Crystal & Theory & Remark & Mass density [g cm⁻³] \\
\hline
melt-quenched amorphous Zn-Hf-O (cation ratio Zn:Hf = 67:33) & ML-r2SCAN+rVV10 & a learned potential made the glass & 7.2 \\
amorphous Si45Se49S6 & ML-r2SCAN+rVV10 & a learned potential made the glass & 3.1 \\
non-crystalline silicon lanthanum oxynitride (Si$_{0.91}$La$_{0.09}$O$_{1.812}$N$_{0.095}$) & ML-r2SCAN+rVV10 & a learned potential made the glass & 2.7 \\
amorphous Sb36Te41Se23 & ML-r2SCAN+rVV10 & a learned potential made the glass & 5.6 \\
amorphous Al38Ta32Si30 oxide & ML-r2SCAN+rVV10 & a learned potential made the glass & 4.5 \\
melt-quenched amorphous Al-B-Si-O (cation ratio Al:B:Si = 63:23:14) & ML-r2SCAN+rVV10 & a learned potential made the glass & 2.8 \\
melt-quenched amorphous Zn-In-Al-O (cation ratio Zn:In:Al = 66:19:15) & ML-r2SCAN+rVV10 & a learned potential made the glass & 5.5 \\
melt-quenched amorphous Sr-B-Ba-O (cation ratio Sr:B:Ba = 63:19:18) & ML-r2SCAN+rVV10 & a learned potential made the glass & 4.5 \\